Estimated by a model fitted to DFT

| Formula | Symmetry | System | Theory | Pair binding energy (energy released on pairing) for (Br_O-F_O)•• from Br_O• + F_O• [eV] |
|---|---|---|---|---|
| monoclinic HfO2 | P21/c | Br on O's site next to F on O's site | estimated HSE06 | 0.02 |